All results below come from a machine-learned surrogate that estimates what the named method would give; none is a calculation or measurement. Some random noise has been added.

What does surrogate r2SCAN give for the best-site segregation energy (interface minus semiconductor interior) of one Nb atom in an interstitial position at the Ge(110) face beneath a layer of FeGe (FeSi type) (remark: an idealized interface)? -3.8 eV.
Modelling P on a host lattice site where Ni2B (relaxed from COD 1511265) meets Si(111) (remark: an idealized interface) with surrogate r2SCAN, one finds that the segregation energy (energy change on moving the dopant from inside the semiconductor to its most stable interface site) is -0.9 eV.
According to surrogate r2SCAN, the segregation energy per dopant atom for the Al_i defect at the Ta2Si/SiGe(001) interface (remark: an idealized interface) equals -2.8 eV.
The interfacial segregation energy (energy at the preferred interface site, taking the semiconductor interior as zero) obtained with surrogate r2SCAN for the Be_Ge substitutional defect at the interface of HfGe on Ge(110) (remark: an idealized interface) is about -0.2 eV.
Method: surrogate r2SCAN; property: segregation energy (minimum dopant energy over interface sites minus its energy within the semiconductor); structure: the Pd_i defect at the YGa (relaxed from COD 2310244)/Si(111) interface (remark: an idealized interface); value: -3.51 eV.
The segregation energy (minimum dopant energy over interface sites minus its energy within the semiconductor) that surrogate r2SCAN assigns to the Cr/Si(111) heterointerface hosting an extra S atom between lattice sites (remark: an idealized interface) is about -1.94 eV.
